Output of a DFT surrogate for real and hypothetical materials (not calculations):

Calculations on Sr5Cr3O12F (P63) with ML-r²SCAN+U yield a formation energy of -2.80 eV/atom.
With ML-r2SCAN, we obtain for Ni2Ga7Sc3Tb (P21/c) a formation energy of -0.68 eV/atom.